Approximate values from a learned model for materials that may not exist:

hexagonal Hf12C8Sb8Te [P-62m, No. 189] / ML-r2SCAN / formation energy -0.79 eV/atom
orthorhombic Ca2FeCrO5 [Ima2, No. 46] / ML-r2SCAN+U and HSE06 / electronic permittivity 4.29
cubic ScPtSb [F-43m, No. 216], chromium replacing antimony (Cr(Sb)) / ML-HSE06 (remark: further charges may be stable) / transition level above valence band (+1/0) 0.01 eV
melt-quenched amorphous (B2O3)0.4(Nb2O5)0.39(Al2O3)0.21 / ML-r2SCAN+rVV10 (remark: a learned potential made the glass) / density 3.30 g/cm³
monoclinic YMg3AlGe3 (110) surface [C2/m, No. 12] / ML-r2SCAN / surface energy 0.81 J/m2
tetragonal SnO2 [P4_2/mnm, No. 136], gallium replacing tin (Ga(Sn)) / ML-r2SCAN (remark: further charges may be stable) / transition level above valence band (+1/0) 0.36 eV
melt-quenched amorphous Sn23Ge20Te57 (at.%) / ML-r2SCAN+rVV10 (remark: a learned potential made the glass) / formation energy -0.02 eV/atom
Al0.25Ga0.75As0.4375P0.5625/GaP heterojunction on a (001) GaP substrate / ML-HSE06 with spin–orbit coupling (remark: this method failed a lab check) / hole barrier from the first layer into the second 0.21 eV